Machine-learning estimates, not calculations

surrogate r2SCAN+rVV10 run on Pm-3m ScPt3(100) on Cmc21 Rb2Se3(110) (remark: this method failed a lab check: work of separation) finished: separation work = 1.31 J/m^2
surrogate r2SCAN+rVV10 run on orthorhombic AuSn₄ (110)/cubic Tl₂PtCl₆ (110) junction (remark: this method failed a lab check: work of separation) finished: separation work = 0.47 J/m^2
surrogate r2SCAN+rVV10 run on cubic GaN (110)/cubic ZnS (110) junction finished: separation work = 0.87 J/m^2
surrogate r2SCAN+rVV10 run on bcc Na (110)/tetragonal Ca₄As₂O (101) junction (remark: this method failed a lab check: work of separation) finished: separation work = 0.57 J/m^2
surrogate r2SCAN+rVV10 run on I4/mcm Mo2B(211) on P63/mcm Hf5Si3(10-10) finished: separation work = 4.52 J/m^2
surrogate r2SCAN+rVV10 run on Pbcn Mo2C(101) on P-3m1 SrZn2P2(0001) (remark: this method failed a lab check: work of separation) finished: separation work = 2.45 J/m^2
surrogate r2SCAN+rVV10 run on P42/nmc ZrO2(101) on R-3m CsICl2(01-12) finished: separation work = 0.4 J/m^2
surrogate r2SCAN+rVV10 run on orthorhombic Cs₂P₃ (100)/tetragonal ZrO₂ (100) junction finished: separation work = 0.58 J/m^2